ML-RPBE predicts that the ScNiSi(001) surface (P4/nmm) has a CH3 adsorption energy (RPBE) of 0.65 eV.

ML-r²SCAN gives the (11-1) surface of YAsO3 (P21/m) a surface energy σ of 0.52 J m⁻².

ML-RPBE gives the Au5Al2Si(101) surface (Pbam) a RPBE adsorption energy of S of -0.86 eV.

ML-r²SCAN predicts that La4Mg2Sb9Pt6Rh4 (P-3m1) has a bare plasma frequency ω_pl of 3.06 eV.

ML-HSE06 gives interstitial O in ZnSnO3 (R3c) (remark: further charges may be stable) a (0/+) level relative to the valence band maximum of 1.06 eV.

ML-r²SCAN predicts that the Co2Si/In2AsP (001) interface has an energy per unit interface area of 1.37 J m⁻².

ML-r2SCAN+rVV10 gives ScAuSn (110) deposited on cubic PbTiO3 (100) (remark: this method failed a lab check) an ideal work of separation (W_sep) of 1.75 J m⁻².

ML-HSE06 + SOC gives InAs0.5625P0.4375/Hg0.125Mg0.875Se on InP(001) (remark: this method failed a lab check) a barrier height for electrons going from the first layer to the second layer of 0.62 eV.

ML-r²SCAN gives SrMg2Zn2Cu8Au (R-3m) a bare plasma frequency ω_pl of 5.35 eV.

ML-r2SCAN+rVV10 with HSE06 band edges predicts that Ir(001) on SrO-ended SrTiO3(001) (cubic perovskite structure) has a Schottky barrier Φ_n of 1.02 eV.

ML-r²SCAN gives NbPt6Cd (P4/mmm) a predicted E_gap of 0.00 eV.

ML-HSE06 predicts that Sn on V's site in V2O5 (Pnma) (remark: further charges may be stable) has a (-/0) level relative to the valence band maximum of 2.06 eV.

ML-r²SCAN predicts that NaAgI2 (R-3m) (at 300 K) has a lattice contribution to thermal conductivity in the isotopically pure limit of 0.56 W m-1 K-1.

ML-r2SCAN+rVV10 predicts that 1L ZrS3 supported on Cu (100) has a W_ad (unrelaxed) of 2.07 J m⁻².

ML-RPBE gives the (001) surface of Hg4TeSe5 (I4/m) a RPBE adsorption energy of C of 4.23 eV.

ML-HSE06 gives Tm on Ni's site in V2Ni3S8 (Pbam) (remark: further charges may be stable; 4f levels left out) a (0/+) level relative to the valence band maximum of 0.75 eV.